Machine-learning estimates, not calculations

According to estimated HSE06, Cl on C's site next to F on C's site in 4H-SiC has a binding energy (positive if they attract) (between neutral defects) of 1.91 eV. According to estimated HSE06, Cl substituting for O adjacent to a single Cu interstitial in monoclinic ZrO2 (space group P21/c) has a binding energy (positive if they attract) (Cl_O(+1) + Cu_i(+3) → Cl_O–Cu_i(+4)) of -0.13 eV. At the estimated HSE06 level, Cl on O's site next to interstitial Na in beta-Ga2O3 (space group C2/m) shows a reaction energy gain for Cl_O(+1) + Na_i(+1) → Cl_O–Na_i(+2) of -0.34 eV. At the surrogate HSE06 level, the F_O substitutional defect and Fe occupying one Hf site side by side in HfO2 (space group Pca21) shows a binding energy with the Fermi level at mid-gap of 0.41 eV. According to ML-estimated HSE06, Re on the Al site next to Zr at an Al site in wurtzite AlN has a binding energy (positive if they attract) (Fermi level at mid-gap) of -0.08 eV. At the ML-predicted HSE06 level, P on N's site next to interstitial Cr in wurtzite GaN (space group P63mc) shows an energy gain upon P_N(0) + Cr_i(0) → P_N–Cr_i(0) of 0.38 eV. According to ML-estimated HSE06, a complex of a single I atom replacing O and Be on the Al sublattice at nearest-neighbour separation in alpha-Al2O3 (space group R-3c) has a defect-pair binding energy for Be_Al(+1) + I_O(+3) → Be_Al–I_O(+4) of 2.39 eV.